A fitted model's guesses for materials that may not exist (not first-principles results)

ML-r2SCAN and r2SCAN+rVV10 run on AmAsO3 in P21/c finished: ionic permittivity = 9.7
ML-r2SCAN run on BaLa2MgO5 in I4/mcm, #140 finished: ionic permittivity = 25.8
ML-r2SCAN run on Ga2S3 in P2/m finished: ionic permittivity = 3.62
ML-r2SCAN run on DyOCl in P4/nmm finished: ionic permittivity = 10.5
ML-r2SCAN run on Mg3SeO6 in R3, #146 finished: ionic permittivity = 6.1
ML-r2SCAN+rVV10 and HSE06 run on Ra2OIF in C2/m, #12 finished: ionic permittivity = 6.3
ML-r2SCAN and r2SCAN+rVV10 run on Tl4Ru2OBr10 in I4/mmm finished: ionic permittivity = 9.4
ML-r2SCAN run on LuBO3 in Cmcm finished: ionic permittivity = 8.4